Compound & Space group & Case & Method & Remark & Result \\
\hline
Ag3Mo2O10 & P21/c & - & ML-r²SCAN and HSE06 & - & sum of IR intensities 15613 km/mol \\
amorphous La$_{2}$O$_{3}$-MgO-HfO$_{2}$ (38.2 mol% MgO and 14.7 mol% HfO$_{2}$, balance La$_{2}$O$_{3}$) & - & - & ML-r²SCAN with HSE06's shift & a learned potential made the glass; this method failed a lab check & refractive index at a wavelength of 633 nm 2.027 \\
tetragonal Ca$_{12}$Fe & I4/mmm & - & ML-r²SCAN & - & largest sphere-integrated spin magnetic moment 2.86 μ_B \\
tetragonal Pd$_{6}$ZrGe & I4/mmm & - & ML-r²SCAN & - & cohesive energy per atom 4.88 eV/atom \\
triclinic In$_{6}$S & P$\bar{1}$ & - & ML-r²SCAN & - & mean atomic volume 26.8 Å3/atom \\
monoclinic NbTb$_{5}$KTe$_{2}$Se$_{6}$ & Pm & - & ML-r²SCAN+rVV10 & - & σ$_{abs}$/V for a small spherical nanoparticle in water at λ = 700–1350 nm 7.49 μm²/μm³ \\
hexagonal Bi$_{2}$NiY$_{6}$ & P$\bar{6}$2m & - & ML-r²SCAN+rVV10 & - & shear-wave speed c$_{s}$ 2.29 km/s \\
triclinic C$_{14}$H$_{14}$Mn$_{2}$N$_{2}$O$_{16}$S$_{2}$ & P$\bar{1}$ & - & ML-r²SCAN+rVV10 & - & spin-wave bandwidth 1.46 meV \\
trigonal Pd$_{6}$Bi$_{3}$Ga$_{2}$In$_{4}$ & P$\bar{3}$m1 & - & ML-r²SCAN & - & σ$_{abs}$/V for a small spherical nanoparticle in water at λ = 700–1350 nm 3.64 μm²/μm³ \\
CsMg3Sc2ZnP & Cm & - & ML-r²SCAN & - & hydrostatic piezoelectric strain coefficient (magnitude) 1.27 pC/N \\
Mo64AgSi31C32 & P-6m2 & - & ML-r²SCAN & - & theoretical density 7.88 g/cm³ \\
triclinic Cd$_{4}$ZnMg$_{3}$S$_{8}$ & P$\bar{1}$ & - & ML-r²SCAN+rVV10 shifted to the HSE06 gap & - & estimated absorption threshold measured from the band-gap energy 0.050 eV \\
tetragonal AuRh$_{2}$Sn$_{12}$Zn$_{3}$ & I4mm & - & ML-r²SCAN & - & bulk modulus 71 GPa \\
cubic CdS(100) on orthorhombic Sr$_{3}$GeO(010) & - & - & ML-r²SCAN+rVV10 & - & shortest nearest-neighbor distance across the interface 2.10 Å \\
Ag2Cu(SO4)2 & P-1 & - & ML-r²SCAN & - & refractive index 1.86 \\
rhombohedral Y$_{4}$As$_{2}$Se & R$\bar{3}$m & - & ML-r²SCAN+rVV10 & - & elastic modulus c$_{12}$ 42 GPa \\
rhombohedral InRh$_{2}$Ag & R3m & - & ML-r²SCAN & - & universal elastic anisotropy (A$_{U}$) 1.75 \\
trigonal Ti$_{2}$Zn$_{3}$O$_{7}$ & P321 & - & ML-r²SCAN shifted to the HSE06 gap & - & birefringence at 589 nm 0.054 \\
orthorhombic Cr$_{15}$O$_{16}$ & Immm & - & ML-r²SCAN+U & - & Young's modulus 184 GPa \\
Ba3Ga2Bi2IrPd & R3m & - & ML-r²SCAN+rVV10 & - & largest principal plasma frequency 3.25 eV \\
monoclinic Hf$_{2}$SrGeSb & P2$_{1}$/m & - & ML-r²SCAN & - & σ$_{abs}$/V for a small spherical nanoparticle in water at λ = 700–1350 nm 6.15 μm²/μm³ \\
cubic Xe(111)/tetragonal AlInP$_{2}$(001) [zincblende (100)] heterointerface & - & - & ML-r²SCAN+rVV10 with HSE06 band edges & - & conduction band offset (Xe relative to AlInP$_{2}$) 1.57 eV \\
monoclinic Ni$_{2}$ScCa$_{4}$N$_{5}$ & C2/m & - & ML-r²SCAN & - & largest sphere-integrated spin magnetic moment 0.87 μ_B \\
triclinic Mg$_{23}$S$_{25}$ & P$\bar{1}$ & - & ML-r²SCAN+U & - & minimum lattice thermal conductivity 1.21 W/mK \\
B3 MgTe & - & Al incorporated on the Mg sublattice (AlMg) & ML-r²SCAN+rVV10, against HSE06's band edges & - & distance of the deepest charge transition level from the closer band edge 0.65 eV \\
hexagonal NiMg$_{2}$Si & P6/mmm & - & ML-r²SCAN & - & lowest plasmon excitation energy 15.7 eV \\
orthorhombic CaBa$_{2}$F$_{6}$ & Immm & - & ML-HSE06 & - & α$_{e}$ 10.9 Å³ per formula unit \\
orthorhombic Ba$_{2}$OTe & Pmn2$_{1}$ & at T = 300 K & ML-r²SCAN+rVV10 & - & frequency ω at which the normalized cumulative κ$_{L}$ reaches 50% 40.2 cm⁻¹ \\
monoclinic Y$_{5}$Nd$_{11}$O$_{24}$ & C2 & - & ML-r²SCAN & - & largest effective transverse piezoelectric coefficient of a clamped film 0.0333 C/m2 \\
PrMo$_{6}$Se$_{8}$ & R$\bar{3}$, #148 & - & ML-r²SCAN & - & imaginary part of the interband dielectric function at 2 eV 10.8 \\
monoclinic SnNi$_{3}$NbSb$_{2}$O$_{12}$ & C2/m & - & ML-r²SCAN+U and HSE06 & - & α$_{e}$ 28.8 Å³ per formula unit \\
orthorhombic Rh$_{8}$Co$_{3}$Ga$_{6}$Sc$_{4}$O$_{3}$ & Pnma & - & ML-r²SCAN & - & bulk modulus 174 GPa \\